Predictions of a model fitted to DFT for materials that may not exist.

We ran ML-r²SCAN+rVV10 on melt-quenched amorphous Te-Sb-Sn (29 at.% Sb and 18 at.% Sn, balance Te) (remark: a learned potential made the glass) and found that its elastic modulus (E) is 23.4 GPa. We ran ML-r²SCAN+rVV10 on amorphous SnO2-PbO-MgO (molar ratio 68:21:11) (remark: a learned potential made the glass) and found that its elastic modulus (E) is 90 GPa. When amorphous W63B28Ir9 is calculated with ML-r2SCAN (remark: a learned potential made the glass; the modulus is about 15% above a fully relaxed glass's), the elastic modulus (E) is 264 GPa. We ran ML-r²SCAN+rVV10 on melt-quenched amorphous Se-Si-Te (23 at.% Si and 5 at.% Te, balance Se) (remark: a learned potential made the glass) and found that its elastic modulus (E) is 11.9 GPa. We ran ML-r²SCAN+rVV10 on amorphous Y57Al43 oxide (remark: a learned potential made the glass) and found that its elastic modulus (E) is 119 GPa. When amorphous As31Ge20Ga20Se29 is calculated with ML-r²SCAN+rVV10 (remark: a learned potential made the glass), the elastic modulus (E) is 43.9 GPa. We ran ML-r²SCAN+rVV10 on amorphous Mg65Ga31Ge4 oxide (remark: a learned potential made the glass) and found that its elastic modulus (E) is 118 GPa. When melt-quenched amorphous silicon magnesium oxide (Si0.67Mg0.33O1.67) is calculated with ML-r²SCAN+rVV10 (remark: a learned potential made the glass), the elastic modulus (E) is 80 GPa. We ran ML-r²SCAN+rVV10 on melt-quenched amorphous La-doped Sc2O3 (8 cation % La) (remark: a learned potential made the glass) and found that its elastic modulus (E) is 131 GPa. When melt-quenched amorphous SiSrON (33.1 at.% Si, 5 at.% Sr, 43.3 at.% O and 18.6 at.% N) is calculated with ML-r²SCAN+rVV10 (remark: a learned potential made the glass), the elastic modulus (E) is 101 GPa. We ran ML-r²SCAN+rVV10 on amorphous In51Ag37Zn12 oxide (remark: a learned potential made the glass) and found that its elastic modulus (E) is 84 GPa. We ran ML-r²SCAN+rVV10 on amorphous Y49Hf28Lu23 oxide (remark: a learned potential made the glass) and found that its elastic modulus (E) is 122 GPa. We ran ML-r²SCAN+rVV10 on melt-quenched amorphous strontium tantalum gallium oxide (Sr0.44Ta0.4Ga0.16O1.68) (remark: a learned potential made the glass) and found that its elastic modulus (E) is 70 GPa. We ran ML-r²SCAN+rVV10 on melt-quenched amorphous O-In-N (39 at.% In and 21 at.% N, balance O, ρ = 2.708 g/cm³) (remark: a learned potential made the glass) and found that its elastic modulus (E) is 151 GPa. When melt-quenched amorphous magnesium zinc gallium oxide (Mg0.44Zn0.42Ga0.14O1.07) is calculated with ML-r²SCAN+rVV10 (remark: a learned potential made the glass), the elastic modulus (E) is 105 GPa. We ran ML-r²SCAN+rVV10 on melt-quenched amorphous Te-Ge-Sb (28 at.% Ge and 18 at.% Sb, balance Te) (remark: a learned potential made the glass) and found that its elastic modulus (E) is 24.2 GPa.